S migration by the interstitial mechanism in La2S3 [R-3c] (path: the easiest) was studied in ML-r2SCAN on a learned potential's paths, where its Em equals 0.8 eV. Within ML-r2SCAN on a learned potential's paths, B migration by the interstitial mechanism in Mo2B3 [Cmcm] (path: the easiest) is found to have an Em of 1.4 eV. Li vacancy migration in LiNaK2Se2 [Ibam] (ion charge: 2, path: the easiest) was studied in ML-HSE06 on a learned potential's paths, where its Em equals 0.8 eV. Within ML-r2SCAN on a learned potential's paths, Mg_i migration in MnMg [Pm-3m] (path: the easiest) is found to have an Em of 0.1 eV.